| Compound | Method | Remark | Predicted Tauc gap [eV] |
|---|---|---|---|
| 65.5SnO<sub>2</sub>-13In<sub>2</sub>O<sub>3</sub>-21.5WO<sub>3</sub> glass (mol%) | ML-r2SCAN with HSE06's shift | a learned potential made the glass; this method failed a lab check | 3.2 |
| amorphous Ta45Zr30La25 oxide | ML-r2SCAN with HSE06's shift | a learned potential made the glass; this method failed a lab check | 4.9 |
| 80.6SiO<sub>2</sub>-14.7ZrO<sub>2</sub>-4.7Al<sub>2</sub>O<sub>3</sub> glass (mol%) | ML-r2SCAN with HSE06's shift | a learned potential made the glass; this method failed a lab check | 6.0 |
| amorphous La57Al31B12 oxynitride with 17% N | ML-r2SCAN with HSE06's shift | a learned potential made the glass; this method failed a lab check | 4.1 |